These calculated values have been blurred a little, so none is exact.

For the Si0.75Ge0.25/Si(001) interface containing Br interstitials (1.69×10¹⁴ cm⁻²) (remark: the alloy is an ordered stand-in), the energy relative to the main interface site (as an interstitial, in the interface) expected from approximate r2SCAN meta-GGA is about 0.01 eV.
Note that the approximate PBE0 metastable transition level above valence band (+6/+5) for the N_O–F_O center in rutile GeO2 (remark: F_O–N_O(+6) may not be converged; the host may rearrange around F_O–N_O(+6)) is about 0.2 eV.
The table lists the approximate r²SCAN+rVV10 with HSE06 band edges valence offset (film less substrate) for the cubic SrZrO3(100)/Na3P(0001) heterojunction as -1.8 eV.
The approximate r²SCAN+rVV10 with HSE06 band edges prediction for the hole barrier from the lower sheet into the upper of a vertical Mo0.25W0.75Te2/MoSTe heterostructure of monolayers (remark: this method failed a lab check: barrier for holes) is 0.5 eV.
Note on Nb on Ti's site next to interstitial H in rutile TiO2 (P42/mnm) (remark: sensitive to the host's soft mode): metastable transition level below conduction band (+1/0) with approximate HSE06 hybrid DFT is -0.1 eV.
For the binding energy (positive if they attract) (between neutral defects) of the H_i–P_Si center in zircon-type ZrSiO4, approximate HSE06 hybrid DFT yields 2.67 eV.
In approximate r²SCAN+rVV10, the work of separation associated with Cmcm HfTe5(010) on Pm-3m YMg(100) is about 1.6 J/m².
Question: For B for Si in plane 5 (site 4, with 4 Si as neighbours) at a contact of amorphous Ti0.50Si0.50 on Si, sample 1, what is the segregation energy from the bulk in approximate HSE06 + spin-orbit coupling? Answer: about -0.8 eV.
If approximate r2SCAN meta-GGA is used for Ir solute in Al at 850 K, the resulting segregation energy at the deepest site is -1.03 eV.
With exchange and correlation described by approximate HSE06 hybrid DFT, the binding energy (positive if they attract) (Sn_Ga(+1) + v_N(0) → Sn_Ga–v_N(+1)) for the Vac_N–Sn_Ga center in wurtzite GaN (P63mc) is 1.1 eV.
Turning to the GaAs/Ge(110) interface containing O interstitials (1.46×10¹⁴ cm⁻²), the approximate HSE06 hybrid DFT shift of the band offsets (GaAs less Ge) amounts to 0.04 eV.
